a-TeO1.29N0.48 / ML-r2SCAN with HSE06's shift (remark: a learned potential made the glass; this method failed a lab check) / predicted Tauc gap: 2.88 eV
a-In2O3-SnO2-GeO2-WO3 (molar ratio 27.4:47.1:14:11.5) / ML-r2SCAN (remark: a learned potential made the glass) / static dielectric constant: 14.9
a-B0.17C0.6H0.23 (density 2.814 g/cm³) / ML-r2SCAN+rVV10 (remark: a learned potential made the glass) / Young's modulus: 535 GPa
Sc(0001)/MoSi2(110) / ML-r2SCAN+rVV10 (remark: this method failed a lab check) / work of separation: 3.78 J/m²
P3 Rb5 Si1 (Pm, #6) / ML-r2SCAN / predicted band gap: 1.04 eV
single-layer ZrNCl/CuZn(110) / ML-r2SCAN+rVV10 with HSE06 band edges (remark: this method failed a lab check) / electron barrier: 0.26 eV
Ga(010)/LaGaO3(100) / ML-r2SCAN+rVV10 with HSE06 band edges / electron barrier: 1.73 eV
MnCo2Ga8 (Cmmm) / ML-r2SCAN / shear modulus: 56 GPa
Fm-3m CsF(100) on F-43m GaAs(110) / ML-r2SCAN+rVV10 (remark: this method failed a lab check) / work of separation: 0.18 J/m²
B4 Ga2 O18 W3 (P42/mnm, #136) / ML-HSE06 / electronic permittivity: 4.13
Al1 Ca2 Fe1 O6 (P21/c, #14) / ML-HSE06 / predicted band gap: 2.04 eV
a-Se88S6Ge6 / ML-r2SCAN+rVV10 (remark: a learned potential made the glass) / formation energy: 0.04 eV/atom
a-B0.76Ga0.24O0.86N0.42 / ML-r2SCAN (remark: a learned potential made the glass) / static dielectric constant: 5.85
Mg4Sc8MoPd6 (P63/mcm), (10-10) surface / ML-RPBE / adsorption energy of H by RPBE: -0.77 eV
β-Al1.25In0.5Ga0.25O3/β-Al1.25Ga0.75O3 on β-Ga2O3(001) / an ML model of a dielectric-dependent hybrid + spin-orbit coupling (remark: this method failed a lab check) / hole barrier from the first layer into the second: 0.11 eV
a-As50S50 / an ML model of a learned potential / density: 3.23 g/cm³